crystal  theory  remark  valence offset (film less substrate) [eV]
RuTe₂(110) covered by CaS(100)  ML-r2SCAN+rVV10 with HSE06 band edges  -  -0.5
hexagonal CdSe(101̄0) covered by CaPtO₃(010)  ML-r2SCAN+rVV10 with HSE06 band edges  -  -0.2
Nb₂Se₉(010) covered by BaSb₂O₆(112̄0)  ML-r2SCAN+rVV10 with HSE06 band edges  -  -3.0
PbSe(100) covered by Y₂Si₂O₇(010)  ML-r2SCAN+rVV10 with HSE06 band edges  -  -3.1
Ge₂As₂Te₅(0001) covered by ScPdSb(110)  ML-r2SCAN+rVV10 with HSE06 band edges  -  0.6
P63mc CdSe(0001)A on R-3m Bi2Te2Se(0001), fit 2  ML-r2SCAN+rVV10 with HSE06 band edges  -  0.1
Bi₂OS₂(001) covered by NaBr(100)  ML-r2SCAN+rVV10 with HSE06 band edges  -  -1.5
CdTe(111)A covered by As₂Te₃(100), coincidence cell 2  ML-r2SCAN+rVV10 with HSE06 band edges  -  -0.2
SnO₂(100) covered by BaI₂(100), coincidence cell 2  ML-r2SCAN+rVV10 with HSE06 band edges  -  2.1
BaZrO₃(100) covered by BiCuS₂(001)  ML-r2SCAN+rVV10 with HSE06 band edges  -  0.8
SrTe(100) covered by c-BN(110)  ML-r2SCAN+rVV10 with HSE06 band edges  -  -3.0
AgIn₅Se₈(001) covered by Ca₂ZnN₂(001)  ML-r2SCAN+rVV10 with HSE06 band edges  -  1.4
hexagonal CdS(0001)A covered by CdCl₂(0001)  ML-r2SCAN+rVV10 with HSE06 band edges  -  -2.8
GeSe(100) covered by tetragonal ZrO₂(100), coincidence cell 2  ML-r2SCAN+rVV10 with HSE06 band edges  -  -3.2
InP(110) covered by K₂S₃(110)  ML-r2SCAN+rVV10 with HSE06 band edges  -  -0.2
R-3m RbNdS2(10-11) on Fm-3m LiH(100)  ML-r2SCAN+rVV10 with HSE06 band edges  4f levels left out  -0.8